Machine-learning estimates, not calculations

At the ML-predicted r²SCAN+rVV10 level, Fe (110) on top of Ir (100) shows an ideal work of separation (W<sub>sep</sub>) of 5.68 J/m2.
At the ML-predicted r²SCAN+rVV10 level, Be(0001) on CoSi(110) (FeSi structure) (remark: this method has passed no lab check, and failed one on pairs that react) shows a separation work of 2.52 J/m2.
At the ML-predicted r²SCAN+rVV10 level, Ba<sub>3</sub>V<sub>2</sub>O<sub>8</sub> (01-15) on top of MgMoN<sub>2</sub> (10-12) shows an ideal work of separation (W<sub>sep</sub>) of 1.19 J/m2.
According to ML-predicted r²SCAN+rVV10, Pd (111) bonded to Mo<sub>2</sub>N (100) (anti-anatase type) (remark: this method has passed no lab check, and failed one on pairs that react) has a separation work of 3.71 J/m2.
According to ML-predicted r²SCAN+rVV10, TiAl<sub>3</sub> (101) on top of InAs (110) (remark: this method failed a lab check: work of separation) has an ideal work of separation (W<sub>sep</sub>) of 1.97 J/m2.
At the ML-predicted r²SCAN+rVV10 level, HfB<sub>2</sub> (10-11) on top of Ta<sub>3</sub>B<sub>2</sub> (110) shows an ideal work of separation (W<sub>sep</sub>) of 5.1 J/m2.
At the ML-predicted r²SCAN+rVV10 level, Re (10-10) on top of CuAu (101) shows an ideal work of separation (W<sub>sep</sub>) of 3.82 J/m2.
According to ML-predicted r²SCAN+rVV10, Ra (110) on top of IrO<sub>2</sub> (100) has an ideal work of separation (W<sub>sep</sub>) of 3.45 J/m2.
At the ML-predicted r²SCAN+rVV10 level, Fd-3m Ge(110) on Fm-3m AgCl(100) shows an ideal work of separation (W<sub>sep</sub>) of 0.84 J/m2.
At the ML-predicted r²SCAN+rVV10 level, Pb(001) on Pd2Si(11−21) (Fe2P structure) (remark: this method has passed no lab check, and failed one on pairs that react) shows a separation work of 1.49 J/m2.
At the ML-predicted r²SCAN+rVV10 level, Rb<sub>2</sub>Te (111) on top of Ba<sub>2</sub>BiSbO<sub>6</sub> (10-11) shows an ideal work of separation (W<sub>sep</sub>) of 0.79 J/m2.
According to ML-predicted r²SCAN+rVV10, AlAs (110) on top of orthorhombic SrZrO<sub>3</sub> (001) has an ideal work of separation (W<sub>sep</sub>) of 1.88 J/m2.
At the ML-predicted r²SCAN+rVV10 level, Ag<sub>2</sub>F (10-10) on top of RuP<sub>2</sub> (101) (remark: this method failed a lab check: work of separation) shows an ideal work of separation (W<sub>sep</sub>) of 1.79 J/m2.
At the ML-predicted r²SCAN+rVV10 level, NbC (100) on top of Sr<sub>3</sub>SiO (010) (remark: this method failed a lab check: work of separation) shows an ideal work of separation (W<sub>sep</sub>) of 1.15 J/m2.
According to ML-predicted r²SCAN+rVV10, Ru (10-10) on top of cubic ZnS (100) (remark: this method failed a lab check: work of separation) has an ideal work of separation (W<sub>sep</sub>) of 2.46 J/m2.
At the ML-predicted r²SCAN+rVV10 level, IrO<sub>2</sub> (110) on top of V<sub>2</sub>B<sub>3</sub> (010) shows an ideal work of separation (W<sub>sep</sub>) of 4.51 J/m2.